At the ML-r²SCAN level, Y5FeGeIr3Rh2 in R-3m shows a formation energy of -0.8 eV atom⁻¹. At the ML-r2SCAN+rVV10 with HSE06 band edges level, HfS2 monolayer supported on NiAl (110) (remark: this method failed a lab check) shows an n-type barrier height of 0.3 eV. According to ML-HSE06 + SOC, the interface of InAs0.5Sb0.5 with Al0.75Ga0.25Sb on InAs(001) (remark: this method failed a lab check) has a band offset CBM(Al0.75Ga0.25Sb) − CBM(InAs0.5Sb0.5) of 1.1 eV. At the ML-r²SCAN level, the Gd2SCl4(1 1 -1) surface in No. 15 shows a surface energy per unit area of 0.3 J m-2.